These calculated values have been blurred a little, so none is exact

alpha-Al<sub>2</sub>O<sub>3</sub>, oxygen divacancy
functional: approximate HSE06
binding energy of the complex (positive = bound) for V<sub>O</sub><sup>0</sup> + V<sub>O</sub><sup>+1</sup> -> (V<sub>O</sub>–V<sub>O</sub>)<sup>+1</sup>: 0.64 eV

HfO<sub>2</sub> (Pca2<sub>1</sub>, No. 29), interstitial H diffusion, polar orthorhombic, q=-1
functional: approximate r2SCAN
migration energy along [1 0 0]: 1.02 eV